# Properties predicted by machine learning for possibly hypothetical materials

ZrPdAu$_{4}$ [P2/m, No. 10] / ML-r²SCAN / ħω_p 4.28 eV
Ca2InSn3 [Cmmm] / ML-r²SCAN / ħω_p 6.10 eV
CaCoIrGe2 [I-4m2] / ML-r²SCAN / ħω_p 3.67 eV
Ca$_{3}$LaIr$_{3}$Pt$_{3}$ [Pm, No. 6] / ML-r2SCAN, from the Fermi surface / average plasma frequency ω$_{p}$ 2.73 eV